At the ML-r2SCAN+rVV10 with HSE06 band edges level, CoPt(100)/BaF2(110) (remark: this method failed a lab check) shows an electron injection barrier of 2.76 eV. According to ML-r2SCAN+rVV10 with HSE06 band edges, YPt3(110)/CuAlTe2(110) (remark: this method failed a lab check) has an electron injection barrier of 1.45 eV. At the ML-r2SCAN+rVV10 with HSE06 band edges level, Pt(110)/CsS(011), fit 4 (remark: this method failed a lab check) shows an electron injection barrier of 1.76 eV. According to ML-r2SCAN+rVV10 with HSE06 band edges, Pnma HfSi(210) on R-3m AgScO2(01-12) (remark: this method failed a lab check) has an electron injection barrier of 1.05 eV. According to ML-r2SCAN+rVV10 with HSE06 band edges, Ta2C(01-11)/YF3(010) (remark: this method failed a lab check) has an electron injection barrier of 3.33 eV. According to ML-r2SCAN+rVV10 with HSE06 band edges, MgPd(100)/MgO(100) (remark: this method failed a lab check) has an electron injection barrier of 3.39 eV. According to ML-r2SCAN+rVV10 with HSE06 band edges, Na(100)/LiI(100) (remark: this method failed a lab check) has an electron injection barrier of 1.14 eV. At the ML-r2SCAN+rVV10 with HSE06 band edges level, Ta2C(0001)/K2O(111) (remark: this method failed a lab check) shows an electron injection barrier of 2.54 eV. At the ML-r2SCAN+rVV10 with HSE06 band edges level, Pnma Co2Si(001) on R-3c Ga2O3(10-11) (remark: this method failed a lab check) shows an electron injection barrier of 0.72 eV. At the ML-r2SCAN+rVV10 with HSE06 band edges level, Fe3Al(111)/Ba3V2O8(0001) (remark: this method failed a lab check) shows an electron injection barrier of 0.59 eV. According to ML-r2SCAN+rVV10 with HSE06 band edges, Ti2O3(01-12)/Sb2Se3(100) (remark: this method failed a lab check) has an electron injection barrier of -0.03 eV. According to ML-r2SCAN+rVV10 with HSE06 band edges, NbRu(101)/InGaAs2(100) [zincblende (110)] (remark: this method failed a lab check) has an electron injection barrier of -0.15 eV. At the ML-r2SCAN+rVV10 with HSE06 band edges level, Pt2Si(112)/Bi2Te2Se(0001) (remark: this method failed a lab check) shows an electron injection barrier of -0.67 eV. At the ML-r2SCAN+rVV10 with HSE06 band edges level, Fm-3m Cu(100) on C2/m Ga2O3(100) (remark: this method failed a lab check) shows an electron injection barrier of 0.26 eV. According to ML-r2SCAN+rVV10 with HSE06 band edges, CoSi(110)/trigonal Si3N4(10-10) (remark: this method failed a lab check) has an electron injection barrier of 4.06 eV. According to ML-r2SCAN+rVV10 with HSE06 band edges, P63/mcm Sc5Ge3(10-11) on P2/c Lu2WO6(001) (remark: this method failed a lab check) has an electron injection barrier of 0.55 eV.